Estimates for ideal, clean interfaces

Q: What does estimated r2SCAN+rVV10 give for the trigonal Co<sub>2</sub>AlSi<sub>2</sub>(11-20)/cubic Ge(110) interface (remark: this method failed a lab check: work of separation)?
A: The work of separation (WoS) is 2.13 J/m2.

Q: What does estimated r2SCAN+rVV10 give for the tetragonal GeO<sub>2</sub>(100)/cubic SrO(100) interface?
A: The work of separation (WoS) is 0.66 J/m2.

Task: estimate the estimated r2SCAN+rVV10 result for the hexagonal WC(11-20)/tetragonal CuGaS<sub>2</sub>(103) interface (remark: this method failed a lab check: work of separation).
Answer: work of separation (WoS) 2.71 J/m2

Task: estimate the estimated r2SCAN+rVV10 result for Pnma NiSi(001) on Fm-3m Ni(111).
Answer: work of separation (WoS) 4.03 J/m2

Q: What does estimated r2SCAN+rVV10 give for an Al(001)/TaB(111) (CrB structure) stack (remark: this method has passed no lab check, and failed one on pairs that react)?
A: The interfacial cleavage energy is 3.45 J/m2.

Q: What does estimated r2SCAN+rVV10 give for a Pb(111)/Sb<sub>2</sub>O<sub>3</sub>(100) (valentinite structure) stack (remark: this method failed a lab check: a work of adhesion's change between two substrates)?
A: The interfacial cleavage energy is 0.21 J/m2.

Q: What does estimated r2SCAN+rVV10 give for Fm-3m Pt(111) on Pnma SrV2O6(100) (remark: this method failed a lab check: work of separation)?
A: The work of separation (WoS) is 0.57 J/m2.

Q: What does estimated r2SCAN+rVV10 give for the cubic FeCo(110)/rutile IrO<sub>2</sub>(110) interface?
A: The work of separation (WoS) is 3.09 J/m2.

Task: estimate the estimated r2SCAN+rVV10 result for a Pt<sub>3</sub>Sn(111)/Ta-terminated TaN(10−11) (tungsten carbide structure) stack (remark: this method has passed no lab check, and failed one on pairs that react).
Answer: interfacial cleavage energy 4.35 J/m2

Task: estimate the estimated r2SCAN+rVV10 result for Im-3m Li(110) on Pnma Ru2Si(100).
Answer: work of separation (WoS) 2.84 J/m2

Q: What does estimated r2SCAN+rVV10 give for I-42d MgGeP2(001) on P63/mmc MgMoN2(10-12)?
A: The work of separation (WoS) is 1.99 J/m2.

Task: estimate the estimated r2SCAN+rVV10 result for the PbFCl-type LaSF(101)/cubic SrTiO<sub>3</sub>(100) interface.
Answer: work of separation (WoS) 0.98 J/m2

Task: estimate the estimated r2SCAN+rVV10 result for the tetragonal LiOH(001)/cubic BaO(100) interface.
Answer: work of separation (WoS) 0.66 J/m2

Q: What does estimated r2SCAN+rVV10 give for the hexagonal Mg(0001)/zircon-type TbAsO<sub>4</sub>(100) interface (remark: this method failed a lab check: work of separation)?
A: The work of separation (WoS) is 0.8 J/m2.

Task: estimate the estimated r2SCAN+rVV10 result for the orthorhombic YGe(010)/trigonal V<sub>6</sub>C<sub>5</sub>(0001) interface.
Answer: work of separation (WoS) 3.28 J/m2

Q: What does estimated r2SCAN+rVV10 give for the cubic BaS(100)/rhombohedral Th<sub>3</sub>N<sub>4</sub>(0001) interface?
A: The work of separation (WoS) is 0.7 J/m2.

Q: What does estimated r2SCAN+rVV10 give for the β-Ta<sub>2</sub>N(10-10)/rhombohedral NdAlO<sub>3</sub>(10-14) interface (remark: this method failed a lab check: work of separation)?
A: The work of separation (WoS) is 2.32 J/m2.

Task: estimate the estimated r2SCAN+rVV10 result for the cubic GaSb(110)/cubic CdSe(110) interface.
Answer: work of separation (WoS) 1.12 J/m2

Task: estimate the estimated r2SCAN+rVV10 result for I-43d Sc4C3(110) on Pm-3m K3OI(110).
Answer: work of separation (WoS) 1.21 J/m2

Q: What does estimated r2SCAN+rVV10 give for Pm-3m VRh3(100) on I-42m Cu2ZnGeSe4(001) (remark: this method failed a lab check: work of separation)?
A: The work of separation (WoS) is 2.46 J/m2.

Task: estimate the estimated r2SCAN+rVV10 result for the cubic CoAl(110)/cubic YP(100) interface.
Answer: work of separation (WoS) 1.92 J/m2

Q: What does estimated r2SCAN+rVV10 give for the orthorhombic FeB(001)/rutile IrO<sub>2</sub>(101) interface?
A: The work of separation (WoS) is 3.33 J/m2.

Task: estimate the estimated r2SCAN+rVV10 result for the hexagonal PbI<sub>2</sub>(0001)/cubic K<sub>2</sub>Se(111) interface.
Answer: work of separation (WoS) 0.16 J/m2

Task: estimate the estimated r2SCAN+rVV10 result for the cubic ScAs(100)/cubic HoTl(111) interface.
Answer: work of separation (WoS) 1.37 J/m2

Q: What does estimated r2SCAN+rVV10 give for the orthorhombic SrSn(001)/β-Lu<sub>2</sub>Si<sub>2</sub>O<sub>7</sub>(010) interface (remark: this method failed a lab check: work of separation)?
A: The work of separation (WoS) is 1.05 J/m2.

Task: estimate the estimated r2SCAN+rVV10 result for the tetragonal CuGaSe<sub>2</sub>(101)/orthorhombic Na<sub>3</sub>AgO<sub>2</sub>(110) interface.
Answer: work of separation (WoS) 1.65 J/m2

Task: estimate the estimated r2SCAN+rVV10 result for the pyrochlore Gd<sub>2</sub>Ti<sub>2</sub>O<sub>7</sub>(100)/tetragonal PtS(101) interface.
Answer: work of separation (WoS) 1.4 J/m2

Task: estimate the estimated r2SCAN+rVV10 result for the tetragonal Mo<sub>2</sub>B(211)/hcp Os(0001) interface.
Answer: work of separation (WoS) 5.68 J/m2

Task: estimate the estimated r2SCAN+rVV10 result for cubic Tl2PtCl6(111) deposited on cubic BeS(111)A.
Answer: work of separation (WoS) 0.7 J/m2

Task: estimate the estimated r2SCAN+rVV10 result for the orthorhombic Sr<sub>2</sub>Nb<sub>2</sub>O<sub>7</sub>(010)/tetragonal TmOI(001) interface.
Answer: work of separation (WoS) 0.3 J/m2

Q: What does estimated r2SCAN+rVV10 give for Cmcm FeAl6(001) on P63/mcm Zr5Ge3(10-10)?
A: The work of separation (WoS) is 3.4 J/m2.

Q: What does estimated r2SCAN+rVV10 give for the TiO<sub>2</sub>(101) (P4<sub>2</sub>/mnm)/MoSi2-type OsAl<sub>2</sub>(110) interface?
A: The work of separation (WoS) is 1.71 J/m2.